Estimates, from a fitted model

Table. ML-estimated thermal conductivity [W/mK].
Eu3In4Br12 (Cm) 0.55
RbBiTe2 0.68
Bi2Cs3I6Br3 0.20
Ga2BaSiSe6 0.65
Tb3Li7P2O13 1.9
Ti0.25Ir0.75O2 (P4_2/mnm) 29
Nd6Sn2S13 1.1
SrH2O2 8
Ca2.88Fe0.09Mg0.0024Mn0.0276Al2Si3O12 6.8
Cd2GeTe2Se 0.61
CsPrTi2O6 1.7
TiTe3Si (R-3) 1.5
Co0.1644Mg0.1346Al2.666O4 (Fd-3m) 9
NdAsSe2O 1.5
Re2K2S5 1.7
Sc5Y3O12 6.3